Calculated results with some random noise added

monoclinic HfO2, S in place of one O atom next to Si at a Hf site | approximate HSE06 (remark: S_O–Si_Hf(+4) has rearranged away from the named sites; a level of S_O–Si_Hf may be missing) | charge transition level (+4/0) below the conduction band minimum: 3.75 eV
monoclinic ZrO2, C on O's site next to Sr on Zr's site | approximate HSE06 | charge transition level (-1/-2) below the conduction band minimum: 1.36 eV
α-quartz SiO2, complex of C in place of one Si atom and Mg substituting for Si | approximate HSE06 (remark: C_Si–Mg_Si can rearrange into a lower defect) | transition level below conduction band (-1/-2): 4.75 eV